Task: estimate the ML-r²SCAN+rVV10 with HSE06 band edges result for Ag(001) on an orthorhombic perovskite-structured NaTaO3(001) substrate.
Answer: electron barrier 0.21 eV

Q: What does ML-r²SCAN+rVV10 with HSE06 band edges give for Be(0001) on Si2N2O(110) (sinoite structure)?
A: The electron barrier is 4.03 eV.

Q: What does ML-r²SCAN+rVV10 with HSE06 band edges give for Pt(111) on a GeO2(100) (rutile type) substrate?
A: The electron barrier is 0.17 eV.

Q: What does ML-r²SCAN+rVV10 with HSE06 band edges give for CoAl(110) on ZrO2(−111) (baddeleyite structure)?
A: The electron barrier is 1.52 eV.

Task: estimate the ML-r²SCAN+rVV10 with HSE06 band edges result for Pb(111) on a lithium niobate-structured LiTaO3(11−20) substrate.
Answer: electron barrier 0.94 eV

Task: estimate the ML-r²SCAN+rVV10 with HSE06 band edges result for Ba(110) on a fluorite-structured BaF2(110) substrate.
Answer: electron barrier 1.22 eV

Q: What does ML-r²SCAN+rVV10 with HSE06 band edges give for W(110) on a wurtzite-structured AlN(11−20) substrate?
A: The electron barrier is 2.68 eV.

Task: estimate the ML-r²SCAN+rVV10 with HSE06 band edges result for Pt(001) on a SiO2(0001) (quartz type) substrate.
Answer: electron barrier 3.36 eV

Q: What does ML-r²SCAN+rVV10 with HSE06 band edges give for Ga(010) on an olivine-structured BeAl2O4(101) substrate?
A: The electron barrier is 4.23 eV.

Task: estimate the ML-r²SCAN+rVV10 with HSE06 band edges result for Mo(110) on SnO2-ended BaSnO3(001) (cubic perovskite structure).
Answer: electron barrier -0.57 eV

Q: What does ML-r²SCAN+rVV10 with HSE06 band edges give for Sc(0001) on a baryte-structured BaSO4(100) substrate?
A: The electron barrier is 2.09 eV.

Task: estimate the ML-r²SCAN+rVV10 with HSE06 band edges result for Sn(100) on a rock salt-structured SrO(110) substrate.
Answer: electron barrier 1.27 eV